compound	space group	theory	estimated electronic band gap [eV]
In4Sn2N2O7F6	P2/c, no. 13	ML-HSE06	3.2
Ti9Li4O20	C2, no. 5	ML-HSE06	4.4
PbCa3Se4	Pmmm, no. 47	ML-HSE06	2.3
PbRuO4H2	P21/c, no. 14	ML-HSE06	2.2
ZnB2S4	P-42m	ML-G0W0 with spin-orbit coupling	3.6
WCs3Cl7	P4/mbm, no. 127	ML-HSE06	1.5
RuYbSbO6	P42nm, no. 102	ML-HSE06	2.5
ScMgCsSe2S	Cmcm, no. 63	ML-HSE06	2.8
K8Pb3HgCl16	C2/m	ML-G0W0 with spin-orbit coupling	4.8
NiFeP6	C2/m, no. 12	ML-HSE06	0.1
InNiSr	Pnma, no. 62	ML-HSE06	0.0
Ga2CdLi2O5	Cmc21, no. 36	ML-HSE06	3.6
RhLuCa3O6	R-3c, no. 167	ML-HSE06	4.2
P8H8O2S2	P-1	ML-HSE06	3.6
PdBeF6	R-3	ML-HSE06	3.8
Mg2CuTe3O12	Pbcn	ML-HSE06	3.1
In4Cu3YbO12	Im-3, no. 204	ML-HSE06	2.4
titanium pyrophosphate	P-1, no. 2	ML-PBE0	5.6
Ga12O17	P63/mmc	ML-GW (G0W0 from r2SCAN)	4.3
GaYCa2Te5	Cmc21, no. 36	ML-HSE06	1.2
Fr2Cu2VTe4	C222	ML-HSE06	0.4
Sc3H6Br2ClO6	Immm, no. 71	ML-HSE06	5.1
Ga8Al7Ta8Ge	P3212, no. 153	ML-HSE06	0.0
Ca8Sb5I	I-4	ML-G0W0 with spin-orbit coupling	1.9
Nb2LuNa2CsO8	P-3, no. 147	ML-G0W0 with spin-orbit coupling	7.1
calcium chromate(V)	P2/c, no. 13	ML-HSE06	2.0
Zn4Ba2Te3SO14	R32, no. 155	ML-HSE06	4.2
NbCa5N5	Pbcm, no. 57	ML-HSE06	2.5
SrBr2·2H2O	Pbcn, no. 60	ML-HSE06	5.8
Hf2CaN3	Pnma, no. 62	ML-HSE06	0.0
Ge3N2	P63/mmc	ML-HSE06	0.5
gamma-Sr2GeSe4	-	ML-GW (G0W0 from r2SCAN)	3.4